Surrogate-model predictions

1. m-hafnium dioxide, zirconium atom occupying a hafnium lattice site adjacent to a tellurium atom occupying an oxygen lattice site: ML-HSE06 hybrid DFT (remark: shallow levels aren't counted) transition level below conduction band (+2/0) 3.68 eV
2. HfZrO4 in Pc, In on Hf's site next to a vacancy of O, an ordered alloy: surrogate HSE06 hybrid DFT (remark: shallow levels aren't counted) transition level below conduction band (-2/-3) 0.34 eV
3. alpha-aluminium oxide in #167, hydrogen in an interstitial position adjacent to a phosphorus atom occupying an oxygen lattice site: estimated HSE06 hybrid DFT (remark: shallow levels aren't counted) transition level below conduction band (+4/+2) 6.6 eV
4. wurtzite aluminium nitride in #186, tin atom occupying an aluminum lattice site adjacent to an arsenic atom occupying a nitrogen lattice site: ML-predicted HSE06 hybrid DFT (remark: shallow levels aren't counted) transition level below conduction band (+4/+3) 5.56 eV